Neural-network predictions (not calculations).

formula	symmetry	case	method	remark	result
monoclinic ordered Ba<sub>2</sub>Sn<sub>0.875</sub>Ge<sub>0.125</sub>	C2	Sn self-interstitial (Sn<sub>i</sub>), at the allowed chemical potentials that minimize its formation energy	ML-r2SCAN with HSE06 band edges	further charges may be stable	formation energy at the VBM for charge state -1 1.84 eV
monoclinic ScTaTl<sub>3</sub>In<sub>3</sub>S<sub>10</sub>	C2/m	-	ML-r2SCAN+rVV10 shifted to the HSE06 gap	-	estimated onset energy in excess of the band gap E<sub>g</sub> 0.480 eV